# Output of a DFT surrogate for real and hypothetical materials (not calculations)

Ba4ScV3O12 in I4/mmm, #139
functional: ML-r2SCAN+U shifted to the HSE06 gap
E_onset (direct absorption, α = 10/μm): 3.30 eV

RbKPuO3 in C2/c, #15
functional: ML-r2SCAN shifted to the HSE06 gap
E_onset (direct absorption, α = 10/μm): 3.54 eV

Nd3InH4I8 in P3m1
functional: ML-r2SCAN+rVV10 shifted to the HSE06 gap
E_onset (direct absorption, α = 10/μm): 3.51 eV

KSbO2 in C2/c, #15
functional: ML-r2SCAN+rVV10 shifted to the HSE06 gap
E_onset (direct absorption, α = 10/μm): 4.17 eV

Mg4B6O12Se in I-43m, #217
functional: ML-r2SCAN shifted to the HSE06 gap
E_onset (direct absorption, α = 10/μm): 7.47 eV

Sc4SnS7 in P-3m1, #164
functional: ML-r2SCAN shifted to the HSE06 gap + spin-orbit coupling
E_onset (direct absorption, α = 10/μm): 2.45 eV

K2Sc2SnS6 in C2/m
functional: ML-r2SCAN+rVV10 shifted to the HSE06 gap
E_onset (direct absorption, α = 10/μm): 3.14 eV

Tl3SiN4F in Pnma, #62
functional: ML-r2SCAN shifted to the HSE06 gap
E_onset (direct absorption, α = 10/μm): 2.65 eV

potassium europium double molybdate (KEuMo2O8) in C2/c, #15
functional: ML-r2SCAN shifted to the HSE06 gap
E_onset (direct absorption, α = 10/μm): 4.14 eV

As6H5C2N2O4 in Pm, #6
functional: ML-r2SCAN+rVV10 shifted to the HSE06 gap
E_onset (direct absorption, α = 10/μm): 3.66 eV

Ni3As2F14 in C2/m, #12
functional: ML-r2SCAN+rVV10 shifted to the HSE06 gap
E_onset (direct absorption, α = 10/μm): 6.08 eV

Li3Sc3FeAgF16 in P-1, #2
functional: ML-r2SCAN shifted to the HSE06 gap
E_onset (direct absorption, α = 10/μm): 5.27 eV

KAu3S2 in P-3m1, #164
functional: ML-r2SCAN shifted to the HSE06 gap + spin-orbit coupling
E_onset (direct absorption, α = 10/μm): 2.76 eV

calcium chloride iodide (CaICl) in Cmmm, #65
functional: ML-r2SCAN+rVV10 shifted to the HSE06 gap
E_onset (direct absorption, α = 10/μm): 5.84 eV

C10H13N5OSi in C2, #5
functional: ML-r2SCAN+rVV10 shifted to the HSE06 gap
E_onset (direct absorption, α = 10/μm): 4.77 eV

Cs2LiVS4 in Fddd, #70
functional: ML-r2SCAN+rVV10 shifted to the HSE06 gap
E_onset (direct absorption, α = 10/μm): 3.06 eV

Ba3Zn3SiGe2S12 in P1, #1
functional: ML-r2SCAN+rVV10 shifted to the HSE06 gap
E_onset (direct absorption, α = 10/μm): 4.27 eV

Cu10MgFe4Sn5S20 in P-1, #2
functional: ML-r2SCAN shifted to the HSE06 gap
E_onset (direct absorption, α = 10/μm): 1.91 eV

Na2CdI4 in Pnma, #62
functional: ML-r2SCAN shifted to the HSE06 gap
E_onset (direct absorption, α = 10/μm): 4.50 eV

IrGaO3 in Cmcm, #63
functional: ML-r2SCAN+U shifted to the HSE06 gap
E_onset (direct absorption, α = 10/μm): 3.87 eV

Na2AgRuF8 in Cmmm, #65
functional: ML-r2SCAN shifted to the HSE06 gap
E_onset (direct absorption, α = 10/μm): 1.30 eV

BaB2Cl8 in P2/c, #13
functional: ML-r2SCAN+rVV10 shifted to the HSE06 gap
E_onset (direct absorption, α = 10/μm): 7.52 eV

CaMnSe2 in P21/c
functional: ML-r2SCAN+rVV10 shifted to the HSE06 gap
E_onset (direct absorption, α = 10/μm): 3.52 eV

Sr2Sn2Ge4SeS7 in P21, #4
functional: ML-r2SCAN shifted to the HSE06 gap
E_onset (direct absorption, α = 10/μm): 2.48 eV